# Learned estimates of DFT results for materials that may not exist

ML-r2SCAN+D3 gives amorphous Ge32Si9Se31Te28 (remark: a learned potential made the glass) a formation energy of -0.1 eV per atom.
ML-r2SCAN predicts that melt-quenched amorphous (SiO2)0.867(MgO)0.112(Sc2O3)0.02 (remark: a learned potential made the glass) has a formation energy of -2.9 eV per atom.